| compound | space group | system | functional | remark | result |
|---|---|---|---|---|---|
| Pt3Co4SrV16O48 | C2 | - | ML-DFT-HSE06 | - | ΔEf -2.14 eV per atom |
| CaSeO4 | P2_1/c | (100) face | ML-DFT-r2SCAN | - | E_vac − E_VBM 7.89 eV |
| scandium ruthenium silicide Sc2RuSi2 | C2/m | (001) face | an ML model of the study of adsorption in HSE06 (starting from r²SCAN's structures) | - | ΔE_H* (HSE06) -0.79 eV |
| silver magnesium tin sulfide Ag2MgSnS4 | I-4 | Rh-on-Ag substitution, growth conditions giving the lowest defect formation energy | ML-r²SCAN with HSE06 band edges | further charges may be stable | energy of defect formation with the Fermi level at the gap centre 2.03 eV |
| La2CdIn3Ga4 intermetallic | I4/mmm | (101) face | ML-DFT-r2SCAN | - | surface energy 0.71 J m-2 |
| amorphous SrTiO3 on 4H-SiC | - | - | ML-r²SCAN with hybrid band edges | a learned potential made the glass; this method failed a lab check | conduction-edge offset (SrTiO3 relative to 4H-SiC) 0.04 eV |
| Bi2Ir2O7(111) on top of trigonal La2O3(0001) | - | - | ML-r²SCAN+rVV10 with HSE06 band edges | this method failed a lab check | Schottky barrier to the conduction band 2.79 eV |
| LaCrTeS6 | P-31c | Cr and Te on each other's sites, charge: 0 | ML-r²SCAN+U | - | swap energy ΔE_swap for two nearby atoms 0.83 eV |
| TbSbO4 | P2/c | (10-1) surface | ML-DFT-r2SCAN | - | surface energy 1.30 J m-2 |
| FeCo12PdAu2 intermetallic | P-3 | - | ML-DFT-PBEsol | - | rigidity modulus 78 GPa |
| lanthanum hafnium oxide La2Hf2O7 | Fd-3m | Ir-on-La substitution | ML-DFT-HSE06 | further charges may be stable | ε(0/+1) − Ev 1.45 eV |
| Ca3Mg9Cd4Se16 | C2/c | Se on Cd's site, in the growth that favours it most | ML-r²SCAN+rVV10 with HSE06 band edges | further charges may be stable | energy of defect formation with the Fermi level at the gap centre 1.42 eV |